| compound | symmetry | case | method | remark | result |
|---|---|---|---|---|---|
| Fe$_{4}$Mn$_{2}$Mg$_{2}$Te$_{15}$ | Imm2 | - | ML-r²SCAN+rVV10 | - | plasma frequency 1.51 eV |
| Hf$_{3}$Sb$_{2}$N | P4/mmm | - | ML-r²SCAN | - | shear modulus G 31.9 GPa |
| (131)-oriented Ni$_{5}$Gd surface | Cmmm | - | ML-r²SCAN | - | surface energy per unit area 1.90 J/m^2 |
| glassy (TiO$_{2}$)$_{0.606}$(La$_{2}$O$_{3}$)$_{0.212}$(HfO$_{2}$)$_{0.182}$ | - | - | ML-r²SCAN+rVV10 | a learned potential made the glass | energy of formation -3.60 eV per atom |
| melt-quenched amorphous Pb$_{77}$Sn$_{7}$As$_{16}$ (at.%) | - | - | ML-r²SCAN+rVV10 | a learned potential made the glass | energy of formation 0.01 eV per atom |
| triclinic CaSi$_{2}$O$_{5}$ | - | C atom occupying an O lattice site | ML-r²SCAN with HSE06 band edges | further charges may be stable | trap level E$_{t}$ − E$_{v}$ (0/1−) 3.36 eV |
| monolayer GeSe on RuAl(110) | - | - | ML-r²SCAN+rVV10 | - | work of adhesion W$_{adh}$ for rigid separation 3.11 J/m^2 |
| (10$\bar{1}$3)-oriented NbV$_{2}$ surface | P$\bar{3}$m1 | - | ML-r²SCAN | - | surface energy per unit area 2.50 J/m^2 |
| KGeTe$_{2}$ | C2/c | - | ML-r²SCAN+rVV10 | - | ΔE$_{f}$ -0.58 eV per atom |
| MoK$_{6}$P$_{4}$ | P6$_{3}$mc | - | ML-HSE | - | predicted energy gap 1.38 eV |
| GaIn$_{4}$As$_{5}$ | I$\bar{4}$m2 | - | ML-r²SCAN | - | ε$_{elec}$ from r2SCAN 13.3 |
| GaInTeS | Pba2 | - | ML-r²SCAN+rVV10 | - | B$_{0}$ 27.2 GPa |
| YCo$_{3}$/GaP(100) interface | - | - | ML-r²SCAN | - | interface energy E$_{int}$ -0.42 J/m^2 |
| Sn$_{2}$AlLiCsF$_{17}$ | P$\bar{3}$ | - | ML-r²SCAN | - | shear modulus G 8.8 GPa |
| CsNaTmF5 | P21/c | - | ML-r²SCAN | - | effective mass of electrons 0.53 m₀ |
| MoPbP$_{2}$O$_{8}$ | C2/c | - | ML-HSE | - | predicted energy gap 1.88 eV |